Ir$_5$AuSc$_2$B$_2$(101) surface [P4/mbm, tetragonal] / ML-r2SCAN / work function 4.22 eV
junction between In$_{0.4375}$Al$_{0.375}$Ga$_{0.1875}$As$_{0.875}$Sb$_{0.125}$ and Al$_{0.9375}$Ga$_{0.0625}$As$_{0.375}$Sb$_{0.625}$ grown on AlSb(001) / ML-HSE06 + spin-orbit coupling (remark: this method failed a lab check) / hole barrier from the first layer into the second 0.00 eV
TiO$_4$H$_4$ [Fdd2, orthorhombic] / ML-r²SCAN+U / bulk modulus 67 GPa
Pd$_6$IrNi$_2$Cu$_2$Fe$_2$ [P2$_1$/c, monoclinic] / ML-r2SCAN / plasma frequency 4.30 eV
largely disordered Sr$_3$Nb in contact with amorphous Al$_2$O$_3$ / ML-r2SCAN (remark: a learned potential made the glass; this method failed a lab check) / effective work function 3.16 eV
tetragonal BaSrTi$_2$O$_6$(100) [perovskite (110)] deposited on orthorhombic InPO$_4$(011) / ML-r²SCAN+rVV10 (remark: this method failed a lab check) / work of separation 1.43 J/m²
Ni3Sn4 on BeTe(001) / ML-r2SCAN / interface energy 0.87 J/m²
Ag$_3$NSn$_4$ [Pmn2$_1$, orthorhombic] / ML-G0W0 with spin-orbit coupling / estimated band gap 0.36 eV
amorphous As78Y18Ta4 oxide / an ML model of a learned potential / density 4.01 g/cm³
ordered Mg$_{0.75}$Zn$_{0.25}$Se [P-43m, cubic], Li at the Mg position, at the chemical potential limit most favorable to the defect / ML-r²SCAN+rVV10 with HSE06 band edges (remark: further charges may be stable) / formation energy with Fermi level in mid gap 0.25 eV
Ta11Pt4 [P42/mnm], (101) surface / ML-r2SCAN / surface energy 2.82 J/m²
Sr2GeO4 [Pbam], (011) surface / ML-r²SCAN+U / ionization energy 4.23 eV